Estimates from a network trained on simulations for known or invented materials (not calculations)

According to ML-r²SCAN+rVV10, Ag₂H₃C₆O₄SCl [P2₁/c, No. 14] (remark: without LO-TO splitting) has a highest Γ-point phonon frequency of 3150 1/cm. According to ML-DFT-r2SCAN, Ba3CaZr2O9 [C2/c] (remark: without LO-TO splitting) has a highest Γ-point phonon frequency of 832 1/cm. At the ML-DFT-r2SCAN level, Ga1 Gd1 O3 [Pc, No. 7] (remark: without LO-TO splitting) shows a highest Γ-point phonon frequency of 688 1/cm. According to ML-DFT-r2SCAN, Al1 C2 Cu1 Ga4 O14 [P1̄, No. 2] (remark: without LO-TO splitting) has a highest Γ-point phonon frequency of 1495 1/cm.